Estimates, from a fitted model

Columns: ML-estimated Debye temperature θ_D [kelvin]; ML-estimated elastic modulus E [GPa]
Fe3As4H12C2O16 350 46
K2Tl 110 10
Mo10Co6N3 420 270
Sn13Ni4La3 240 100
BHfIr 330 270
Pt3Se2 230 130
NbSiTi 500 270
rhombohedral Au3Co7Ca (space group R-3c) 280 150
FePdCa2O5 420 130
Fe0.7Pd0.3 340 150
BaCuS2 (space group P4/nmm) 270 64
In7NdSe7S2 200 50
Tl2Pt0.97Cl0.03 150 60
tetragonal CuFe2Mn2Sr2O2 (space group I4/mmm) 300 110
FIn 190 32
Be26Mg2Yb 920 240